Cu6Ni3Ag3Pd10Ru6 in Pm by ML-DFT-r2SCAN => site magnetic moment (max.) 1.1 μ_B
Mg2FeScAl2O8 in C2221 by ML-r2SCAN+U => site magnetic moment (max.) 4 μ_B
CoAlCrBSe6 in C2/m by ML-r2SCAN+rVV10 => site magnetic moment (max.) 2.8 μ_B
intermetallic Fe64LaSn63 in Pm-3m by ML-DFT-r2SCAN => site magnetic moment (max.) 3.0 μ_B
SrMnPtO6 (strontium manganese platinum oxide) in P312 by ML-DFT-r2SCAN => site magnetic moment (max.) 2.2 μ_B
TiCr2B9 (titanium chromium boride) in P4/mmm by ML-DFT-PBEsol => site magnetic moment (max.) 0.8 μ_B
FeMnSbO6 in P4_2nm by ML-r2SCAN+U+rVV10 => site magnetic moment (max.) 4 μ_B
VF2 in Pnma by ML-r2SCAN+U => site magnetic moment (max.) 2.3 μ_B